Estimates for ideal, clean interfaces

Task: estimate the estimated r2SCAN+rVV10 result for Cr3C2 (001) [Pnma] grown on V3Sn (100) [Pm-3n].
Answer: interfacial work of separation 4.61 J/m2

Task: estimate the estimated r2SCAN+rVV10 result for SrTiO3 (110) [Pm-3m] grown on Ag2SO4 (001) [Fddd].
Answer: interfacial work of separation 1.07 J/m2

Task: estimate the estimated r2SCAN+rVV10 result for MoB2 (01-12) [R-3m] grown on YP (100) [Fm-3m].
Answer: interfacial work of separation 2.12 J/m2

Task: estimate the estimated r2SCAN+rVV10 result for Ru (10-11) [P6_3/mmc] grown on Ca4Sb2O (001) [I4/mmm] (remark: this method failed a lab check: work of separation).
Answer: interfacial work of separation 1.97 J/m2